{"formula": "nickel containing dissolved manganese at 450 kelvin", "xc": "ML-DFT-r2SCAN", "grain-boundary segregation free energy ΔG_seg [eV]": -0.22}
{"formula": "(100) SrCa₂YTe₄ surface", "sg": "P2/m, monoclinic", "xc": "ML-r²SCAN+rVV10", "surface energy [J m-2]": 0.63}
{"formula": "Cs₂As₃S₈", "sg": "P4bm, tetragonal", "xc": "ML-DFT-HSE06", "estimated band gap [eV]": 2.58}
{"formula": "Cl₈H₁₀O₄", "sg": "P-1, triclinic", "xc": "ML-r²SCAN+rVV10", "hole mass [mₑ]": 5.4}
{"formula": "Lu2WO6", "sg": "I-42m", "case": "(101) surface, from the bulk band edges", "xc": "ML-DFT-HSE06", "E_vac − E_VBM [eV]": 7.90}
{"formula": "(20-21) Ge₂ON₂ surface", "sg": "P-62m, hexagonal", "case": "from the bulk band edges", "xc": "ML-DFT-r2SCAN", "E_vac − E_VBM [eV]": 7.45}
{"formula": "Fm-3m Pt(110) on P-4m2 Ga2AsP(100) [zincblende (110)]", "xc": "ML-r²SCAN+rVV10 with HSE06 band edges", "remark": "this method failed a lab check", "n-type SBH [eV]": 1.06}
{"formula": "Ba₂Sr₃Tl₁₀Ir₁₅", "sg": "P6/mmm, hexagonal", "case": "neutral Ir-site vacancy, Ir-rich chemical potentials", "xc": "ML-DFT-r2SCAN", "defect formation energy [eV]": -0.22}
{"formula": "SrAl₂MgO₅", "sg": "Immm, orthorhombic", "case": "300 K", "xc": "ML-DFT-r2SCAN", "lattice thermal conductivity κl in the absence of isotopic disorder [W m⁻¹ K⁻¹]": 7.2}
{"formula": "Mn₂CoZn", "sg": "Imm2, orthorhombic", "xc": "ML-DFT-r2SCAN", "estimated band gap [eV]": 0.00}
{"formula": "amorphous B0.8Ti0.2O1.16N0.29 on GaN", "xc": "ML-r²SCAN with hybrid band edges", "remark": "a learned potential made the glass; this method failed a lab check", "conduction-edge offset (B₀.₈Ti₀.₂O₁.₁₆N₀.₂₉ relative to GaN) [eV]": 2.24}
{"formula": "single-layer tungsten disulfide/Sc₀.₇Ta₀.₃O₁.₈ interface", "xc": "ML-r²SCAN with hybrid band edges", "remark": "a learned potential made the glass; this method failed a lab check", "conduction-edge offset (Sc₀.₇Ta₀.₃O₁.₈ relative to WS₂) [eV]": 1.67}
{"formula": "MgSiS3", "sg": "P-4m2", "case": "interstitial Ni", "xc": "an ML model of the study of a defect (r²SCAN, against HSE06's band edges)", "remark": "further charges may be stable", "defect formation energy E_f (EF at midgap, most favorable chemical potentials) [eV]": 1.35}
{"formula": "(010) Gd₁₅Cd₆Co₂Ni₄ surface", "sg": "Cm, monoclinic", "xc": "ML-DFT-r2SCAN", "workfunction [eV]": 3.18}
{"formula": "(101) CoOs surface", "sg": "Pmma, orthorhombic", "xc": "ML-DFT-r2SCAN", "workfunction [eV]": 4.87}
{"formula": "ScZrPt₂", "sg": "Amm2, orthorhombic", "xc": "ML-DFT-r2SCAN", "ΔEf [eV atom⁻¹]": -1.23}